All results below come from a machine-learned surrogate that estimates what the named method would give; none is a calculation or measurement. Some random noise has been added.

We report the surrogate r2SCAN energy of segregation (dopant at the optimal interface site minus dopant in the semiconductor) for the Se_Si substitutional defect sitting between the Ni film and the SiGe(110) surface (remark: an idealized interface) as -1.69 eV.
Q: What is the surrogate r2SCAN interface segregation energy for an extra Ta atom between lattice sites located at the Si(001)/NbNi3 boundary (remark: an idealized interface)? A: about -2.46 eV.
The surrogate r2SCAN functional places the interface segregation energy (lowest-energy interface site minus semiconductor bulk site) for an interstitial Mn atom at the amorphous SiO1.22N0.52/SiGe(001) interface (remark: an idealized interface; a learned potential made the glass) at -1.1 eV.
The table lists the surrogate r2SCAN segregation energy for a substitutional N atom in the interfacial region of amorphous TiO2/Ge(001) (remark: an idealized interface; a learned potential made the glass) as -1.0 eV.
According to surrogate r2SCAN, the segregation energy per atom (most stable interface position minus a position inside the semiconductor) for one Pd atom in an interstitial position at the boundary between Ge(111) and a film of Y5Ge3 (remark: an idealized interface) equals -2.7 eV.
In the case of P on the Si sublattice at the interface of Si(001) with an overlayer of amorphous Al2Mg2O5 (remark: an idealized interface; a learned potential made the glass), the minimum segregation energy (interface minus semiconductor interior, at the most favourable site) from surrogate r2SCAN is -0.2 eV.
Using surrogate r2SCAN, we find that the interface segregation energy for the Sn_Si substitutional defect at the interface of SiGe(001) with an overlayer of RhSi (remark: an idealized interface) is -0.3 eV.
Surrogate r2SCAN puts the dopant segregation energy (positive if the dopant prefers the semiconductor interior to every interface site) for one Zn atom in an interstitial position at the buried interface of HfSi2-covered Ge(110) (remark: an idealized interface) at -2.4 eV.
Surrogate r2SCAN predicts the minimum segregation energy (interface minus semiconductor interior, at the most favourable site) for interstitial N where ZrMo2 meets Si(111) (remark: an idealized interface) to be about -2.2 eV.
